At the ML-DFT (r2SCAN) level, the (011) face of orthorhombic Nd6Mg2ZnIr6 [No. 71] shows a specific surface energy of 1.22 J/m^2.